Surrogate-model predictions

{"formula": "Ni3B(010) (Pnma) deposited on YAg(110) (Pm-3m)", "xc": "ML-predicted r²SCAN+rVV10", "ideal work of separation (W_sep) [J/m2]": 3.93}
{"formula": "Fd-3m Ge(110) on I4/mmm Li2CN2(101)", "xc": "ML-predicted r²SCAN+rVV10", "ideal work of separation (W_sep) [J/m2]": 0.53}
{"formula": "ThSe(100) (Fm-3m) deposited on BaS(100) (Fm-3m)", "xc": "ML-predicted r²SCAN+rVV10", "remark": "this method failed a lab check: work of separation", "ideal work of separation (W_sep) [J/m2]": 0.31}
{"formula": "ScPt(110) (Pm-3m) deposited on BeO(11-20) (P63mc)", "xc": "ML-predicted r²SCAN+rVV10", "remark": "this method failed a lab check: work of separation", "ideal work of separation (W_sep) [J/m2]": 0.78}
{"formula": "TiH2(101) (I4/mmm) deposited on V2AlC(10-10) (P63/mmc)", "xc": "ML-predicted r²SCAN+rVV10", "ideal work of separation (W_sep) [J/m2]": 1.9}
{"formula": "La(001) on VB(111) (CrB structure)", "xc": "ML-predicted r²SCAN+rVV10", "remark": "this method has passed no lab check, and failed one on pairs that react", "separation work [J/m2]": 2.89}
{"formula": "LaMg3(110) (Fm-3m) deposited on NbAs(103) (I41md)", "xc": "ML-predicted r²SCAN+rVV10", "ideal work of separation (W_sep) [J/m2]": 2.26}
{"formula": "Nb2GaC(0001) (P63/mmc) deposited on CdS(111)A (F-43m)", "xc": "ML-predicted r²SCAN+rVV10", "remark": "this method failed a lab check: work of separation", "ideal work of separation (W_sep) [J/m2]": 3}
{"formula": "Nb(110) (Im-3m) deposited on Pr(0001) (P63/mmc)", "xc": "ML-predicted r²SCAN+rVV10", "ideal work of separation (W_sep) [J/m2]": 2.73}
{"formula": "TaN(100) (Fm-3m) deposited on Ba3SiO5(001) (I4/mcm)", "xc": "ML-predicted r²SCAN+rVV10", "remark": "this method failed a lab check: work of separation", "ideal work of separation (W_sep) [J/m2]": 1.41}
{"formula": "Fddd TiSi2(010) on C2/m TiO(001)", "xc": "ML-predicted r²SCAN+rVV10", "ideal work of separation (W_sep) [J/m2]": 2.38}
{"formula": "Ce2N2Se(01-11) (P-3m1) deposited on Sr2ZnN2(001) (I4/mmm)", "xc": "ML-predicted r²SCAN+rVV10", "ideal work of separation (W_sep) [J/m2]": 0.92}
{"formula": "Ni(111) (Fm-3m) deposited on BN(110) (F-43m)", "xc": "ML-predicted r²SCAN+rVV10", "remark": "this method failed a lab check: work of separation", "ideal work of separation (W_sep) [J/m2]": 1.98}
{"formula": "C2221 Y3TaO7(100) on Fd-3m La2Zr2O7(110)", "xc": "ML-predicted r²SCAN+rVV10", "ideal work of separation (W_sep) [J/m2]": 2.49}
{"formula": "TbHg(100) (Pm-3m) deposited on V3Si(100) (Pm-3n)", "xc": "ML-predicted r²SCAN+rVV10", "ideal work of separation (W_sep) [J/m2]": 3.16}
{"formula": "VNi3(112) (I4/mmm) deposited on MoC(10-10) (P-6m2)", "xc": "ML-predicted r²SCAN+rVV10", "ideal work of separation (W_sep) [J/m2]": 5.46}